ML-r²SCAN gives a neutral missing Mn atom in hexagonal MnCa$_3$Si$_5$ in No. 189 a net magnetic moment of the vacancy supercell relative to the pristine supercell of -1.731 μ_B.

ML-r²SCAN predicts that a neutral missing O atom in triclinic Zr$_3$TeO$_8$ in No. 2 has a net magnetic moment of the vacancy supercell relative to the pristine supercell of 0.001 μ_B.

ML-r²SCAN gives a neutral missing vanadium atom in cubic GaCoV$_6$ in No. 200 a net magnetic moment of the vacancy supercell relative to the pristine supercell of 0.170 μ_B.

ML-r2SCAN+rVV10 gives a neutral missing K atom in trigonal ScK$_2$YTe$_4$ in No. 156 a net magnetic moment of the vacancy supercell relative to the pristine supercell of 0.015 μ_B.

ML-LDA gives a neutral C vacancy in HfCr2C2 in R-3m a net magnetic moment of the vacancy supercell relative to the pristine supercell of 0.525 μ_B.

ML-r²SCAN predicts that a neutral missing S atom in orthorhombic BaS$_2$Pd$_2$ in No. 62 has a net magnetic moment of the vacancy supercell relative to the pristine supercell of 0.000 μ_B.

ML-r²SCAN gives a neutral missing Si atom in tetragonal MgSiB$_2$ in No. 131 a net magnetic moment of the vacancy supercell relative to the pristine supercell of 0.001 μ_B.

ML-r²SCAN predicts that a neutral missing N atom in orthorhombic W$_{10}$V$_2$N$_{13}$ in No. 25 has a net magnetic moment of the vacancy supercell relative to the pristine supercell of 0.006 μ_B.

ML-r²SCAN predicts that a neutral missing O atom in tetragonal Nb$_8$Sc$_6$Sr$_8$O$_{27}$ in No. 123 has a net magnetic moment of the vacancy supercell relative to the pristine supercell of 0.009 μ_B.

ML-r2SCAN+rVV10 gives a neutral Sb vacancy in Nb3Sb2Se5 in I-43m a net magnetic moment of the vacancy supercell relative to the pristine supercell of 0.891 μ_B.

ML-r²SCAN predicts that a neutral missing C atom in trigonal Ti$_2$HfC$_3$ in No. 164 has a net magnetic moment of the vacancy supercell relative to the pristine supercell of -0.001 μ_B.

ML-r²SCAN predicts that a neutral missing N atom in orthorhombic AlGaN$_2$ in No. 33 has a net magnetic moment of the vacancy supercell relative to the pristine supercell of 0.992 μ_B.

ML-r²SCAN gives a neutral missing N atom in trigonal ZrSi$_2$N$_4$ in No. 164 a net magnetic moment of the vacancy supercell relative to the pristine supercell of 0.006 μ_B.

ML-LDA predicts that a neutral missing O atom in monoclinic Zn$_2$Sb$_2$O$_7$ in No. 14 has a net magnetic moment of the vacancy supercell relative to the pristine supercell of 0.001 μ_B.

ML-r²SCAN predicts that a neutral missing Sr atom in orthorhombic Au$_3$Sr$_2$Ba$_2$ in No. 63 has a net magnetic moment of the vacancy supercell relative to the pristine supercell of 0.002 μ_B.

ML-r2SCAN+rVV10 predicts that a neutral missing Si atom in cubic silicon tetrahydride in No. 217 has a net magnetic moment of the vacancy supercell relative to the pristine supercell of 0.015 μ_B.

ML-r²SCAN gives a neutral missing Pd atom in tetragonal SnPd$_5$Si in No. 123 a net magnetic moment of the vacancy supercell relative to the pristine supercell of -0.001 μ_B.

ML-r²SCAN predicts that a neutral Co vacancy in Mn4Co4Rh4GaGe3 in Cmmm has a net magnetic moment of the vacancy supercell relative to the pristine supercell of -2.714 μ_B.

ML-r²SCAN gives a neutral missing O atom in monoclinic Cu$_3$Si$_2$O$_8$ in No. 14 a net magnetic moment of the vacancy supercell relative to the pristine supercell of 0.011 μ_B.

ML-r2SCAN+rVV10 gives a neutral missing Cu atom in tetragonal GaCu$_3$Te$_4$ in No. 121 a net magnetic moment of the vacancy supercell relative to the pristine supercell of -0.001 μ_B.

ML-r2SCAN+rVV10 gives a neutral missing S atom in trigonal Sc$_7$Cs$_3$S$_{12}$ in No. 157 a net magnetic moment of the vacancy supercell relative to the pristine supercell of 0.011 μ_B.

ML-r²SCAN gives a neutral Ca vacancy in Ca3Pd3Sn8 in C2/m a net magnetic moment of the vacancy supercell relative to the pristine supercell of 0.000 μ_B.

ML-r²SCAN gives a neutral missing N atom in hexagonal MnHf$_2$N in No. 194 a net magnetic moment of the vacancy supercell relative to the pristine supercell of 0.025 μ_B.

ML-r²SCAN gives a neutral missing W atom in rhombohedral W$_3$IrSc$_2$ in No. 166 a net magnetic moment of the vacancy supercell relative to the pristine supercell of -0.001 μ_B.

ML-r²SCAN predicts that a neutral missing O atom in monoclinic Nb$_5$Sr$_4$O$_{15}$ in No. 12 has a net magnetic moment of the vacancy supercell relative to the pristine supercell of 0.013 μ_B.

ML-r2SCAN+rVV10 gives a neutral missing Mg atom in tetragonal Bi$_2$SnMg in No. 122 a net magnetic moment of the vacancy supercell relative to the pristine supercell of 0.000 μ_B.

ML-r²SCAN predicts that a neutral missing N atom in monoclinic Th$_3$Y$_2$N$_6$ in No. 12 has a net magnetic moment of the vacancy supercell relative to the pristine supercell of 0.019 μ_B.

ML-r²SCAN predicts that a neutral missing O atom in triclinic Nb$_2$Se$_2$O$_{11}$ in No. 2 has a net magnetic moment of the vacancy supercell relative to the pristine supercell of 0.000 μ_B.

ML-r2SCAN+rVV10 predicts that a neutral missing Te atom in rhombohedral Zn$_2$CaLi$_2$GeTe$_2$ in No. 166 has a net magnetic moment of the vacancy supercell relative to the pristine supercell of 0.000 μ_B.

ML-r²SCAN predicts that a neutral missing O atom in monoclinic Ir$_2$Sr$_3$O$_7$ in No. 13 has a net magnetic moment of the vacancy supercell relative to the pristine supercell of 0.028 μ_B.

ML-r²SCAN gives a neutral missing Ru atom in cubic Ru$_3$Ti$_4$ in No. 221 a net magnetic moment of the vacancy supercell relative to the pristine supercell of 0.003 μ_B.

ML-r2SCAN+rVV10 gives a neutral S vacancy in ScBiS3 in Pnma a net magnetic moment of the vacancy supercell relative to the pristine supercell of 0.002 μ_B.